Q: What does ML-r2SCAN+rVV10 give for NaCaPS$_{4}$ (P2$_{1}$/m, #11)?
A: The shear modulus is 12 GPa.

Q: What does ML-RPBE give for the (001) surface of Ta12Ge3Zn (Pmmm)?
A: The ΔE_C (RPBE) is 0.5 eV.

Task: estimate the ML-r²SCAN result for Ba dissolved in Ag at 600 K.
Answer: grain boundary segregation free energy -1.4 eV

Q: What does ML-r2SCAN+rVV10 give for lead hexaselenohypodiphosphate (P2$_{1}$/c, #14) (absolute temperature 300 K)?
A: The monoisotopic lattice thermal conductivity is 0.5 W/(m K).

Task: estimate the ML-LDA result for ScHfP$_{2}$ (R-3m, #166).
Answer: ΔE$_{f}$ -1.5 eV atom⁻¹

Task: estimate the ML-r²SCAN result for LaNiNb$_{2}$Hf$_{4}$ (Cmcm, #63).
Answer: ΔE$_{f}$ 0.0 eV atom⁻¹

Q: What does ML-r²SCAN give for Hf$_{3}$AsH (Cmcm, #63)?
A: The ρ(300 K) is 36 μΩ-cm.

Task: estimate the ML model of a dielectric-dependent hybrid + spin-orbit coupling result for the β-(Al$_{0.75}$In$_{0.25}$)$_{2}$O$_{3}$–β-Al$_{0.25}$Y$_{0.25}$Ga$_{1.5}$O$_{3}$ heterointerface on β-Ga$_{2}$O$_{3}$(010) (remark: this method failed a lab check).
Answer: CBO (β-Al$_{0.25}$Y$_{0.25}$Ga$_{1.5}$O$_{3}$ − β-Al$_{1.5}$In$_{0.5}$O$_{3}$) -0.4 eV

Q: What does ML-r2SCAN+rVV10 give for amorphous Zr79Mg21 oxynitride with 48% N (remark: a learned potential made the glass)?
A: The energy of formation ΔE$_{f}$ is -2.5 eV atom⁻¹.

Q: What does ML-r2SCAN with HSE06 band edges give for a CuGa$_{2}$ contact on 4H-SiC(0001) (remark: this method failed a lab check)?
A: The n-type barrier height is 1.5 eV.

Task: estimate the ML-r2SCAN+rVV10 result for C16H22ORu (Pmm2).
Answer: shear modulus 5 GPa

Task: estimate the ML-r2SCAN+rVV10 with HSE06 band edges result for monolayer Bi2Te3 on Cd(0001) (remark: this method failed a lab check).
Answer: n-type barrier height -0.8 eV

Task: estimate the ML-r2SCAN+rVV10 result for Cs$_{4}$BaCaMgZnBi$_{4}$ (Pmc2$_{1}$, #26).
Answer: predicted bandgap energy 0.7 eV

Task: estimate the ML-r²SCAN result for thallium hexafluorogermanate (Fm-3m, #225).
Answer: ΔE$_{f}$ -2.5 eV atom⁻¹

Q: What does ML-r2SCAN+rVV10 give for a V$_{2}$B$_{3}$(010) (Cmcm)/HfSiO$_{4}$(100) (I4$_{1}$/amd) junction (remark: this method failed a lab check)?
A: The work of interfacial separation is 1.8 J m⁻².

Task: estimate the ML-r2SCAN with HSE06 band edges result for an Au$_{5}$Sn contact on SiGe(110) (remark: this method failed a lab check).
Answer: n-type barrier height 0.9 eV